Estimated by a model fitted to DFT

Crystal & Symmetry & Case & Functional & Result \\
\hline
Pt & Fm-3m & diffusing He interstitials, fcc & estimated r2SCAN & long-range migration barrier 0.48 eV \\
α-Al2O3 & - & Mn on interstitial sites [+2] & estimated r2SCAN & diffusion barrier 3.51 eV \\
Sc2O3 & - & Ca_i in the +2 charge state, bixbyite & estimated r2SCAN & migration enthalpy 1.83 eV \\
TiO2 & - & Cr_i [+6], rutile & ML-estimated HSE06 & long-range migration barrier 0.89 eV \\